Surrogate-model predictions

We ran ML-r²SCAN+rVV10 on a (210) slab of Rb3Sb2MoHO5 [#43] and found that its E_vac − E_VBM is 3.10 eV. We ran ML-r2SCAN on Zr solute in hcp Co at 550 K and found that its ΔG_seg at grain boundaries is -0.90 eV. We ran an ML model of a dielectric-dependent hybrid+SOC on the Pb0.5Sr0.5SnO3/PbGe0.75Hf0.25O3 heterojunction on a (001) KNbO3 substrate (remark: this method failed a lab check) and found that its band offset CBM(PbHf0.25Ge0.75O3) − CBM(Sr0.5Pb0.5SnO3) is -0.19 eV. We ran ML-r2SCAN on a (02-21) slab of CsGa(SO4)2 [#147] and found that its surface energy σ is 0.39 J/m².